# Neural-network predictions for real and hypothetical materials

Formula & Space group & System & Method & Remark & Result \\
\hline
Bi$_2$Ge$_2$Te$_3$(10$\bar{1}$7) & R$\bar{3}$m & - & ML-r2SCAN+rVV10 & - & surface energy γ 0.36 J/m2 \\
Y11Ir5O28 & P1 & (-211) surface & ML-RPBE & - & ΔE_Cl (RPBE) -0.72 eV \\
MgCo$_6$As$_4$ & P$\bar{6}$m2 & - & ML-r²SCAN & - & electron-phonon resistivity at 300 K 71 uOhm cm \\
germanium disulfide & P4$_1$2$_1$2 & - & ML-DD-r2SCANH & - & estimated band gap E$_g$ 3.80 eV \\
TaCuC$_2$Pt & P2$_1$/m & - & ML-HSE06 & - & estimated band gap E$_g$ 0.00 eV \\
Ge$_{16}$Sb$_8$Te$_{36}$Se$_{40}$ glass (at.%) & - & - & ML-HSE06 & a learned potential made the glass & estimated bandgap energy with band tails omitted 1.66 eV \\
BaScRhS$_4$ & P2$_1$/c & - & ML-r²SCAN & - & estimated band gap E$_g$ 1.10 eV \\
P63mc ZnO(10-10) on I4/mmm Sr4P2O(001) & - & - & ML-r2SCAN+rVV10 with HSE06 band edges & - & valence-band offset (ZnO minus Sr$_4$P$_2$O) -2.01 eV \\
ZrSnSe$_3$ & R$\bar{3}$ & - & ML-HSE06+D3 & - & formation energy per atom -1.04 eV atom⁻¹ \\
Fm-3m MgO(100) on Pbcn CaNb2O6(100), fit 4 & - & - & ML-r2SCAN+rVV10 with HSE06 band edges & - & valence-band offset (MgO minus CaNb$_2$O$_6$) 0.32 eV \\
BaZr6O13 & P-1 & - & ML-r2SCAN, quasi-harmonic to first order & - & mean linear thermal expansion coefficient at 300 K from r2SCAN 7.3 ppm/°C \\
TiNbSi4 & P4/mmm & (110) surface & ML-RPBE & - & ΔE_N (RPBE) -1.13 eV \\